Estimates from a network trained on simulations for materials that may not exist (not calculations):

When orthorhombic NaRb3Si4 in Cmcm is calculated with ML-r2SCAN, the hole mass is 1.45 m_e.